formula, space group, theory, hole density-of-states effective mass [m₀]
lanthanum nickel manganite (La2NiMnO6), C2/m, ML-r2SCAN+U, 1.44